Estimates, from a fitted model

Columns: ML-estimated incompressibility [gigapascals]; ML-estimated mean atomic volume [Å³ per atom]; ML-estimated Debye temperature [kelvins]; ML-estimated formation enthalpy [eV/atom]
ScBr₃ is 15.5 30.5 170 -1.99
orthorhombic NaCo₀.₁₃Sn₁.₈₇O₄ (Pnma, #62) is 128 12.42 450 -1.94
SeBr₂ is 10.1 32.6 120 -0.21
In₀.₅₁₂₁Ga₀.₀₂₇Nb₃Te₄ is 74 24.8 210 -0.53
MgCd₂O₄ is 129 12.30 380 -1.63
NaRb₂AsS₄ is 19.0 28.7 190 -1.01
Hf₄.₃Fe₀.₇P is 143 18.63 280 -0.63
Br₂Hg₂O₂Sr is 43.3 22.5 160 -1.39
LaCuAl is 65 21.7 260 -0.39
In0.32Zr0.68F3.3 is 33.3 15.69 260 -3.63
Tm2Re3Si4 is 183 16.17 340 -0.66
LiGaIr2 (I4/mmm) is 216 13.02 340 -0.40
Al₆IrIO₁₀ is 121 12.89 480 -2.86
Ba₁.₅Ca₃.₅As₃F is 45.0 26.9 280 -1.79
Y0.992La0.008As0.99P0.01O4 is 142 13.00 490 -2.73
LaSn12Os4 is 103 22.3 260 -0.17